Estimated by a model fitted to DFT

Y₅Si₃(101̄0) (P6₃/mcm) deposited on Mo₂N(001) (I4₁/amd) by ML-predicted r2SCAN+rVV10 => W_sep 3.07 J/m²
TbMg(110) (Pm3̄m) deposited on FeP₂(101) (Pnnm) by ML-predicted r2SCAN+rVV10 (remark: this method failed a lab check: work of separation) => W_sep 3.21 J/m²
Cu₂SnTe₃(010) (Imm2) deposited on Rh(100) (Fm3̄m) by ML-predicted r2SCAN+rVV10 => W_sep 2.5 J/m²
Sr₃P₄(110) (Fdd2) deposited on SrHfO₃(010) (Pnma) by ML-predicted r2SCAN+rVV10 => W_sep 1.24 J/m²
YZn(100) (Pm3̄m) deposited on GaP(100) (F4̄3m) by ML-predicted r2SCAN+rVV10 (remark: this method failed a lab check: work of separation) => W_sep 3.41 J/m²
Cmcm YGe3(010) on F-43m InSb(110) by ML-predicted r2SCAN+rVV10 (remark: this method failed a lab check: work of separation) => W_sep 1.46 J/m²
Cmc21 MoP2(010) on P4/mmm NbIr(100) by ML-predicted r2SCAN+rVV10 => W_sep 3.27 J/m²
Al(100) (Fm3̄m) deposited on SrSn(010) (Cmcm) by ML-predicted r2SCAN+rVV10 => W_sep 0.95 J/m²
Na₃Sb(0001) (P6₃/mmc) deposited on ScAuSn(100) (F4̄3m) by ML-predicted r2SCAN+rVV10 => W_sep 1 J/m²
TiAl(001) (P4/mmm) deposited on Mg₂Sn(110) (Fm3̄m) by ML-predicted r2SCAN+rVV10 (remark: this method failed a lab check: work of separation) => W_sep 2.49 J/m²
K(100) (Im3̄m) deposited on K₂MgH₄(001) (I4/mmm) by ML-predicted r2SCAN+rVV10 (remark: this method failed a lab check: work of separation) => W_sep 0.17 J/m²
ZrSe₃(101) (P2₁/m) deposited on RbI(100) (Fm3̄m) by ML-predicted r2SCAN+rVV10 => W_sep 0.23 J/m²
Ta₂C(011̄1) (P3̄m1) deposited on Ni₃Se₂(101̄1) (R32) by ML-predicted r2SCAN+rVV10 => W_sep 2.34 J/m²
TaAs(103) (I4₁md) deposited on VN(100) (Fm3̄m) by ML-predicted r2SCAN+rVV10 => W_sep 1.36 J/m²
Ti₅Te₄(110) (I4/m) deposited on Ca₂Si(001) (Pnma) by ML-predicted r2SCAN+rVV10 (remark: this method failed a lab check: work of separation) => W_sep 0.81 J/m²
LuS(100) (Fm3̄m) deposited on ScAl₃(110) (Pm3̄m) by ML-predicted r2SCAN+rVV10 => W_sep 1.31 J/m²
TiAl₃(112) (I4/mmm) deposited on CaSb₂O₆(101̄2) (P3̄1m) by ML-predicted r2SCAN+rVV10 (remark: this method failed a lab check: work of separation) => W_sep 2.17 J/m²
Al3Sc(111) on N-ended TaN(10−12) (tungsten carbide structure) by ML-predicted r2SCAN+rVV10 (remark: this method has passed no lab check, and failed one on pairs that react) => W_sep 2.91 J/m²
K(100) (Im3̄m) deposited on ErSb(100) (Fm3̄m) by ML-predicted r2SCAN+rVV10 => W_sep 0.58 J/m²
MnIr(101) (P4/mmm) deposited on Nb(100) (Im3̄m) by ML-predicted r2SCAN+rVV10 => W_sep 4.24 J/m²
SrPd₂(111) (Fd3̄m) deposited on 4H SiC(112̄0) by ML-predicted r2SCAN+rVV10 (remark: this method failed a lab check: work of separation) => W_sep 2.41 J/m²
Pm-3m TbZn(110) on Fm-3m SnTe(110) by ML-predicted r2SCAN+rVV10 (remark: this method failed a lab check: work of separation) => W_sep 1.61 J/m²
Ag(001) on top of polar orthorhombic hafnia-type HfO₂(100) by ML-predicted r2SCAN+rVV10 (remark: this method failed a lab check: a work of adhesion's change between two substrates) => W_sep 0.73 J/m²
Sb(0001) on top of LiYF₄(112) by ML-predicted r2SCAN+rVV10 (remark: this method failed a lab check: a work of adhesion's change between two substrates) => W_sep 0.23 J/m²